Surrogate-model predictions

Q: What does surrogate r²SCAN+rVV10 give for the TiAl₃(112) (I4/mmm)/Nb₂AlC(0001) (P6₃/mmc) interface?
A: The work of separation is 4.21 J/m².

Task: estimate the surrogate r²SCAN+rVV10 result for the Ba₂MgWO₆(100) (Fm-3m)/AlP(110) (F-43m) interface.
Answer: work of separation 1.24 J/m²

Q: What does surrogate r²SCAN+rVV10 give for Fm-3m YH2(110) on P4/nmm ZrSiSe(001)?
A: The work of separation is 1.31 J/m².

Q: What does surrogate r²SCAN+rVV10 give for P63/mmc Tc(10-11) on C2/c YNbO4(010) (remark: this method failed a lab check: work of separation)?
A: The work of separation is 1.38 J/m².

Q: What does surrogate r²SCAN+rVV10 give for the PrB₆(111) (Pm-3m)/BaZrO₃(100) (Pm-3m) interface (remark: this method failed a lab check: work of separation)?
A: The work of separation is 1.1 J/m².

Task: estimate the surrogate r²SCAN+rVV10 result for the ZrC(100) (Fm-3m)/Mo₃Ga(100) (Pm-3n) interface.
Answer: work of separation 2.74 J/m²

Q: What does surrogate r²SCAN+rVV10 give for the W(111) (Im-3m)/TaNi₂(112) (I4/mmm) interface?
A: The work of separation is 5.21 J/m².

Task: estimate the surrogate r²SCAN+rVV10 result for Ti(0001) on SiC(110) (zinc blende structure) (remark: this method failed its lab check).
Answer: work of separation 4.68 J/m²

Q: What does surrogate r²SCAN+rVV10 give for I4/mmm Gd2BiO2(101) on P63/mmc PdTe(0001)?
A: The work of separation is 1.48 J/m².

Task: estimate the surrogate r²SCAN+rVV10 result for P-6m2 WC(10-10) on P42/mnm GeO2(100) (remark: this method failed a lab check: work of separation).
Answer: work of separation 1.33 J/m²

Q: What does surrogate r²SCAN+rVV10 give for the LiTl(111) (Pm-3m)/TiAl₃(112) (I4/mmm) interface?
A: The work of separation is 1.55 J/m².

Task: estimate the surrogate r²SCAN+rVV10 result for the CoPt(001) (P4/mmm)/BaPdS₂(010) (Cmcm) interface (remark: this method failed a lab check: work of separation).
Answer: work of separation 2.01 J/m²

Task: estimate the surrogate r²SCAN+rVV10 result for the CaTe(100) (Fm-3m)/BAs(100) (F-43m) interface.
Answer: work of separation 0.54 J/m²

Task: estimate the surrogate r²SCAN+rVV10 result for Pbca PdSe2(001) on Fm-3m BaF2(110).
Answer: work of separation 0.28 J/m²

Q: What does surrogate r²SCAN+rVV10 give for I41md NbP(103) on I4/mmm OsAl2(101) (remark: this method failed a lab check: work of separation)?
A: The work of separation is 2.71 J/m².

Q: What does surrogate r²SCAN+rVV10 give for I-42m V3S(110) on I4/mcm Mo2B(101)?
A: The work of separation is 4.47 J/m².

Task: estimate the surrogate r²SCAN+rVV10 result for the Rh₂P(111) (Fm-3m)/PbTiO₃(100) (P4mm) interface (remark: this method failed a lab check: work of separation).
Answer: work of separation 1.16 J/m²

Task: estimate the surrogate r²SCAN+rVV10 result for P63/mmc PtSn(10-10) on I4/mcm W2B(211).
Answer: work of separation 2.66 J/m²

Task: estimate the surrogate r²SCAN+rVV10 result for the YRh₂(111) (Fd-3m)/SnTe(100) (Fm-3m) interface (remark: this method failed a lab check: work of separation).
Answer: work of separation 2.71 J/m²

Q: What does surrogate r²SCAN+rVV10 give for the Ti₅Te₄(100) (I4/m)/TmTl(110) (Pm-3m) interface?
A: The work of separation is 1.15 J/m².

Q: What does surrogate r²SCAN+rVV10 give for the PrMg(100) (Pm-3m)/NaH(100) (Fm-3m) interface (remark: this method failed a lab check: work of separation)?
A: The work of separation is 0.47 J/m².

Task: estimate the surrogate r²SCAN+rVV10 result for the LaNi₂(100) (Fd-3m)/ThNi₂(10-11) (P6/mmm) interface.
Answer: work of separation 2.69 J/m²

Q: What does surrogate r²SCAN+rVV10 give for the BaAg₂(011) (Imma)/Cs(110) (Im-3m) interface?
A: The work of separation is 0.4 J/m².

Task: estimate the surrogate r²SCAN+rVV10 result for the MnIr(101) (P4/mmm)/LaBr₃(10-10) (P6₃/m) interface (remark: this method failed a lab check: work of separation).
Answer: work of separation 0.65 J/m²